Q: What does ML-DFT-HSE06 give for the KTmS2(0001) surface (R-3m, #166) (from the bulk band edges) (remark: 4f levels left out)?
A: The electron affinity (EA) is -0.83 eV.

Task: estimate the ML-DFT-HSE06 result for the Li2Si2O5(10-2) surface (P21/c, #14) (from the bulk band edges).
Answer: electron affinity (EA) 1.09 eV

Q: What does ML-DFT-r2SCAN give for the SrZnGe2O6(110) surface (C2/c, #15) (from the bulk band edges)?
A: The electron affinity (EA) is 4.21 eV.

Q: What does ML-DFT-HSE06 give for the chalcopyrite AgGaTe2(001) surface (from the bulk band edges)?
A: The electron affinity (EA) is 4.09 eV.

Q: What does ML-DFT-HSE06 give for the (010) surface of SrMgMn2Zn2As4 (P-1) (from the bulk band edges)?
A: The electron affinity (EA) is 3.05 eV.

Q: What does ML-DFT-HSE06 give for the MgGeO3(11-20) surface (R3c, #161) (from the bulk band edges)?
A: The electron affinity (EA) is 4.64 eV.

Q: What does ML-DFT-HSE06 give for the BaInAlSe4(100) surface (P4/nbm, #125) (from the bulk band edges)?
A: The electron affinity (EA) is 3.79 eV.

Q: What does ML-DFT-HSE06 give for the La4N2Se2O(010) surface (C2/m, #12) (from the bulk band edges)?
A: The electron affinity (EA) is 1.92 eV.